Estimated by a model fitted to DFT

When a complex of Al incorporated on the Hf sublattice and Si incorporated on the O sublattice (Al_Hf–Si_O) in ferroelectric orthorhombic HfO2 is calculated with surrogate HSE06 (remark: shallow levels aren't counted), the (3+/5+) defect level below the bottom of the conduction band is 3.64 eV.
When C on F's site next to Y on Ca's site in CaF2 in Fm-3m is calculated with ML-HSE06 (remark: shallow levels aren't counted), the (1+/2+) defect level below the bottom of the conduction band is 5.4 eV.
When a complex of Fe incorporated on the Hf sublattice and Mn incorporated on the Hf sublattice (Fe_Hf–Mn_Hf) in ordered Hf0.5Zr0.5O2 in #7 (ordered alloy) is calculated with ML-predicted HSE06 (remark: shallow levels aren't counted), the (3−/2−) defect level below the bottom of the conduction band is 2.64 eV.
When Ta on Ga's site next to Ti on Ga's site in wurtzite GaN in P63mc is calculated with surrogate HSE06 (remark: shallow levels aren't counted), the (0/1+) defect level below the bottom of the conduction band is 0.23 eV.
We ran ML-estimated HSE06 on a complex of Mo incorporated on the La sublattice and a vanadium interstitial in hexagonal La2O3 in #164 (remark: shallow levels aren't counted) and found that its (4+/5+) defect level below the bottom of the conduction band is 3.42 eV.
We ran ML-predicted HSE06 on a complex of Ti incorporated on the Si sublattice and a native C interstitial (Ti_Si–C_i) in 4H-SiC (remark: shallow levels aren't counted) and found that its (1−/0) defect level below the bottom of the conduction band is 0.92 eV.
When a complex of Ti incorporated on the Al sublattice and a H interstitial (Ti_Al–H_i) in w-AlN is calculated with estimated HSE06 (remark: shallow levels aren't counted), the (1−/0) defect level below the bottom of the conduction band is 1.24 eV.
When a complex of C incorporated on the O sublattice and a H interstitial (C_O–H_i) in θ-Al2O3 is calculated with ML-estimated HSE06 (remark: shallow levels aren't counted), the (3+/5+) defect level below the bottom of the conduction band is 5.81 eV.
We ran surrogate HSE06 on a complex of Mg incorporated on the Ge sublattice and a Fe interstitial (Mg_Ge–Fe_i) in hexagonal GeO2 (remark: shallow levels aren't counted) and found that its (0/1+) defect level below the bottom of the conduction band is 3.48 eV.
When a complex of La incorporated on the Si sublattice and Sc incorporated on the Zr sublattice (La_Si–Sc_Zr) in zircon-type ZrSiO4 is calculated with ML-estimated HSE06 (remark: shallow levels aren't counted), the (1+/2+) defect level below the bottom of the conduction band is 6.35 eV.
We ran ML-estimated HSE06 on a complex of S incorporated on the O sublattice and Si incorporated on the Sn sublattice (S_O–Si_Sn) in rutile SnO2 (remark: shallow levels aren't counted) and found that its (4+/6+) defect level below the bottom of the conduction band is 2.27 eV.
We ran ML-HSE06 on a complex of Al incorporated on the Si sublattice and Sr incorporated on the Si sublattice (Al_Si–Sr_Si) in quartz (SiO2) in #154 (remark: shallow levels aren't counted) and found that its (1−/0) defect level below the bottom of the conduction band is 5.57 eV.